{"formula": "(100) H2Sn2O3 surface", "sg": "Pnma", "xc": "ML-r²SCAN", "ionisation energy [eV]": 5.32}
{"formula": "TiN2Co7", "sg": "I4/mmm", "xc": "ML-r²SCAN", "bulk elastic modulus [GPa]": 228}
{"formula": "amorphous Si95Mg3Ba2 oxide", "xc": "ML-r2SCAN with HSE06's shift", "remark": "a learned potential made the glass; this method failed a lab check", "predicted E_Tauc [eV]": 7.43}
{"formula": "Al8Ru4Y", "sg": "I4/mmm", "xc": "ML-r²SCAN", "Drude plasma frequency [eV]": 3.94}